{"compound": "cubic K₃Sb", "space_group": "Fm3̄m", "system": "Sr at the K position", "method": "ML-r²SCAN+rVV10 with HSE06 band edges", "remark": "further charges may be stable", "transition level above valence band (+1/0) [eV]": 1.48}
{"compound": "Rb₂Se(111)/BaWO₄(001)", "method": "ML-r²SCAN+rVV10 with HSE06 band edges", "valence offset (film less substrate) [eV]": 3.59}
{"compound": "monoclinic FeSnTa₂O₈", "space_group": "C2/m", "method": "ML-HSE06, on the structure from r²SCAN+U", "electronic permittivity": 4.52}
{"compound": "K(110) on a Sn-ended orthorhombic perovskite-structured SrSnO₃(010) substrate", "method": "ML-r²SCAN+rVV10", "remark": "this method failed a lab check", "work of separation [J/m²]": 1.46}